Estimated by a model fitted to DFT

{"compound": "β-Si3N4", "system": "B_Si–Lu_Si center", "method": "ML-predicted HSE06", "pairing energy (neutral defects, energy cost of separating the pair) [eV]": 1.27}
{"compound": "bixbyite In2O3", "space_group": "Ia-3", "system": "Ni on In's site next to interstitial Li", "method": "estimated HSE06", "remark": "shallow levels aren't counted", "(2+/+) defect level above the top of the valence band [eV]": 0.42}
{"compound": "InP", "system": "diffusion of interstitial Ru, +2 charge state", "method": "ML-r2SCAN", "migration barrier [eV]": 1.32}
{"compound": "4H-SiC", "system": "diffusion of interstitial Ni, +1 charge state", "method": "ML-r2SCAN", "migration barrier [eV]": 1.65}